# ML estimates for possibly hypothetical materials (not simulated directly)

Crystal, Symmetry, Functional, Remark, Result
TmMnInSe4, "Fd-3m, no. 227", ML-hybrid DFT (HSE06), 4f levels left out, predicted E_gap 0.99 eV
amorphous Hf41Mg27Ta19La13 oxide, -, ML-r2SCAN+rVV10, a learned potential made the glass, modulus of elasticity in tension 121 GPa
Al2Te3 (aluminum telluride), "Cc, no. 9", ML-HSEsol, -, electronic dielectric constant 7.04
AlxGa1−xAs (x = 0.0625)/In0.375Ga0.625As0.5Sb0.5 on AlSb(001), -, ML-HSE06 + spin-orbit coupling, this method failed a lab check, Ev(first layer) - Ev(second layer) -0.05 eV